Formula & Space group & System & Theory & Remark & Result \\
\hline
radium sulfide(111) & Pm$\bar{3}$m & from the bulk band edges & ML-HSE & - & ionization energy 4.3 eV \\
Y$_2$MgIr$_4$Ge$_3$ & P$\bar{4}$m2 & neutral Y monovacancy, Y-rich conditions & ML-r²SCAN & - & formation energy 4.3 eV \\
Al1 Mn1 Nd3 S7 & P63, hexagonal & - & ML-r²SCAN & 4f levels left out & predicted band gap 2.0 eV \\
Ge$_4$SeS$_3$ & P$\bar{1}$ & F incorporated on the Se sublattice & an ML model of the study of a defect (r²SCAN+rVV10, against HSE06's band edges) & further charges may be stable & defect's formation energy in mid-gap, under the growth that favours it 1.2 eV \\
amorphous B48La27In16W9 oxide & - & - & ML-r²SCAN & a learned potential made the glass & static dielectric constant 13 \\
Rb$_2$YAcS$_4$ & P2/m & - & ML-r²SCAN+rVV10 & - & hole mass 1.2 m_e \\
Rb$_2$Y$_4$Mg$_2$HgTe$_7$ & Pm & - & ML-HSE & - & predicted band gap 0.1 eV \\
Mo3Si on AlN(10-10) & - & - & ML-r²SCAN & - & interface energy 2.6 J/m² \\
Ba$_3$Ca$_3$Ga$_2$P$_8$ & C2/c & - & ML-r²SCAN & - & shear modulus 33 GPa \\
Zr$_7$Al$_7$MoRh$_{14}$W$_2$ & P3m1 & - & ML-r²SCAN & - & formation energy -0.8 eV per atom \\
palladium diantimonide(201) & C2/m & - & ML-RPBE & - & adsorption energy of HCOO by RPBE -0.3 eV \\
tetragonal FePt (001) on trigonal CaMg$_2$As$_2$ (0001) & - & - & ML-r²SCAN+rVV10 & this method failed a lab check & work of separation 1.8 J/m² \\
Cs$_4$Cu$_6$O$_5$ & P31m & - & ML-r²SCAN+U & - & predicted band gap 2.1 eV \\
a-La$_{0.87}$Zr$_{0.13}$O$_x$ & - & - & ML-r²SCAN with HSE06's shift & a learned potential made the glass; this method failed a lab check & predicted Tauc gap 5.0 eV \\
GaNbWS5 & Pm & - & ML-r²SCAN+rVV10 & - & predicted band gap 0.2 eV \\
Y$_6$Cu$_2$Zn & Immm & - & ML-r²SCAN & - & predicted band gap 0.0 eV \\
a-Hf$_{0.49}$Zr$_{0.27}$Ti$_{0.12}$W$_{0.12}$O$_x$ & - & - & ML-r²SCAN & a learned potential made the glass & static dielectric constant 20 \\
strontium thiocyanate & C2/c & H interstitial defect & ML-DD-RSH-CAM & further charges may be stable & transition level above valence band (+1/0) 3.2 eV \\
Ac$_2$TlIn(331) & Fm$\bar{3}$m & - & ML-RPBE & - & adsorption energy of H by RPBE -0.4 eV \\
In0.75Ga0.25As0.1875P0.8125/Zn0.625Mg0.375Se on GaAs(001) & - & - & ML-HSE06 + SOC & this method failed a lab check & electron barrier from the first layer into the second 0.4 eV \\
AlTc/a-SiO$_2$ & - & - & ML-r²SCAN & a learned potential made the glass; this method failed a lab check & effective work function 4.0 eV \\
Ni(001) on YAlO3(010) (orthorhombic perovskite structure) & - & - & ML-r²SCAN+rVV10 with HSE06 band edges & - & electron barrier 4.0 eV \\
AcAgTeSe & R-3m & - & ML-r²SCAN+rVV10 & - & hole mass 1.2 m_e \\
RhZr$_2$(100) & C2 & - & ML-r²SCAN & - & work function 3.5 eV \\
AlCr5Se8 & F-43m & - & ML-r²SCAN & - & bulk modulus 76 GPa \\
ZrTaC$_2$ & P$\bar{6}$2m & - & ML-r²SCAN & - & phonon-limited resistivity at 300 K 27 μΩ cm \\
GaAs/Al0.125Ga0.875As0.875Sb0.125 on InP(001) & - & - & ML-HSE06 + SOC & this method failed a lab check & electron barrier from the first layer into the second 0.1 eV \\
Ir$_2$B$_3$ & P6$_3$/mmc & - & ML-r²SCAN & - & shear modulus 102 GPa \\
LiHgZn$_2$AlS$_5$(010) & P$\bar{1}$ & - & ML-r²SCAN & - & ionization energy 6.4 eV \\
NaNiAsO4 & Pnma & - & ML-r²SCAN+U and HSE06 & - & electronic permittivity 3.1 \\
VCrTi(PO$_4$)$_3$ & R3c & - & ML-r²SCAN+U & without LO-TO splitting & highest zone-center phonon 1210 cm⁻¹ \\
Al0.125Ga0.875As0.1875Sb0.8125/In0.6875Ga0.3125As on In0.1875Al0.8125P(001) & - & - & ML-HSE06 + SOC & this method failed a lab check & electron barrier from the first layer into the second -0.5 eV \\